Task: estimate the ML-DFT (r2SCAN) result for the Ge(111)–Pt3Pb interface.
Answer: interface energy -1.08 J/m²

Q: What does ML-DFT (r2SCAN) give for the c-BN(001)–ErSi interface?
A: The interface energy is 3.03 J/m².

Task: estimate the ML-DFT (r2SCAN) result for the Si(111)–Hf5Ga3 interface, with segregated Zn.
Answer: interface energy 0.32 J/m²

Task: estimate the ML-DFT (r2SCAN) result for the AlGaN2(10-10)–Ti2N interface.
Answer: interface energy -0.14 J/m²